Estimates from a network trained on simulations for real and hypothetical materials:

formula	symmetry	case	functional	remark	result
BaOs2S6	C2/m, monoclinic	-	ML-HSE06 with spin-orbit coupling where it matters, over all directions	-	average electron effective mass 1.48 m_e
Al2O3-TiO2-GeO2-Nb2O5 glass (molar ratio 51.6:25:18.8:4.7)	-	-	ML-r2SCAN with HSE06's shift	a learned potential made the glass; this method failed a lab check	predicted optical band gap (Tauc) 4.39 eV
trigonal ZrSe2 (0001)/tetragonal BaSrTi2O6 (110) [perovskite (100)] interface, coincidence cell 2	-	-	ML-r2SCAN+rVV10 with HSE06 band edges	-	barrier height for holes going from the film to the substrate 0.85 eV
Ag	Fm-3m	dilute Ga solute	ML-r2SCAN	-	solution energy relative to the elemental solute -0.03 eV
MgCd2O3	Imm2, orthorhombic	-	ML-r2SCAN+rVV10	-	direction-averaged phonon thermal conductivity of the isotopically pure crystal at 300 K from the Boltzmann transport equation with r2SCAN 12.6 W/mK
C16H14BrNO2	P2_1, monoclinic	-	ML-r2SCAN+rVV10	-	hole effective mass m_p* 9.2 m_e
film of cubic LaB6 (111) on tetragonal CdSnAs2 (110)	-	-	ML-r2SCAN+rVV10	this method failed a lab check	work of separation (WoS) 0.81 J/m2
ZnMg2O3	C2/m, monoclinic	-	ML-r2SCAN	-	average electron effective mass 0.33 m_e